Neural-network predictions for possibly hypothetical materials (not calculations)

We ran ML-r2SCAN with HSE06's shift on amorphous Ta0.73Zr0.19Hf0.08O2.365 (remark: a learned potential made the glass; this method failed a lab check) and found that its estimated Tauc bandgap Eg is 4.72 eV.

We ran ML-r2SCAN with HSE06's shift on amorphous S25Sb31Si8Te36 (remark: a learned potential made the glass; this method failed a lab check) and found that its estimated Tauc bandgap Eg is 1.01 eV.

We ran ML-r2SCAN with HSE06's shift on amorphous As20Sb24Se51Si5 (remark: a learned potential made the glass; this method failed a lab check) and found that its estimated Tauc bandgap Eg is 1.29 eV.

When amorphous Si62Zn38 oxide is calculated with ML-r2SCAN with HSE06's shift (remark: a learned potential made the glass; this method failed a lab check), the estimated Tauc bandgap Eg is 4.47 eV.

When amorphous Te0.36Hf0.34Zr0.21Al0.09O1.955 is calculated with ML-r2SCAN with HSE06's shift (remark: a learned potential made the glass; this method failed a lab check), the estimated Tauc bandgap Eg is 4.04 eV.

When amorphous SiSrOxNy (Si:Sr = 92:8, O:N = 85:15) is calculated with ML-r2SCAN with HSE06's shift (remark: a learned potential made the glass; this method failed a lab check), the estimated Tauc bandgap Eg is 5.95 eV.

We ran ML-r2SCAN with HSE06's shift on amorphous P82Si18 oxide (remark: a learned potential made the glass; this method failed a lab check) and found that its estimated Tauc bandgap Eg is 7.38 eV.

When amorphous Ta0.52In0.39Hf0.09O2.065 is calculated with ML-r2SCAN with HSE06's shift (remark: a learned potential made the glass; this method failed a lab check), the estimated Tauc bandgap Eg is 4.41 eV.

We ran ML-r2SCAN with HSE06's shift on amorphous Ge40Se42W18 (remark: a learned potential made the glass; this method failed a lab check) and found that its estimated Tauc bandgap Eg is 1.19 eV.

When amorphous Hf0.49Te0.38Na0.07Bi0.06O1.865 is calculated with ML-r2SCAN with HSE06's shift (remark: a learned potential made the glass; this method failed a lab check), the estimated Tauc bandgap Eg is 3.91 eV.

We ran ML-r2SCAN with HSE06's shift on amorphous Te0.49La0.29Ge0.14Si0.08O1.855 (remark: a learned potential made the glass; this method failed a lab check) and found that its estimated Tauc bandgap Eg is 3.93 eV.

When amorphous Ga6Ge5Te89 is calculated with ML-r2SCAN with HSE06's shift (remark: a learned potential made the glass; this method failed a lab check), the estimated Tauc bandgap Eg is 0.55 eV.

When amorphous TiOxNy (O:N = 83:17) is calculated with ML-r2SCAN with HSE06's shift (remark: a learned potential made the glass; this method failed a lab check), the estimated Tauc bandgap Eg is 3.36 eV.

We ran ML-r2SCAN with HSE06's shift on amorphous Si0.56Ti0.27Zn0.17O1.83 (remark: a learned potential made the glass; this method failed a lab check) and found that its estimated Tauc bandgap Eg is 4.63 eV.

When amorphous Zr0.5Y0.39La0.11O1.75 is calculated with ML-r2SCAN with HSE06's shift (remark: a learned potential made the glass; this method failed a lab check), the estimated Tauc bandgap Eg is 5.24 eV.

We ran ML-r2SCAN with HSE06's shift on amorphous Al74Ba26 oxynitride with 30% N (remark: a learned potential made the glass; this method failed a lab check) and found that its estimated Tauc bandgap Eg is 4.00 eV.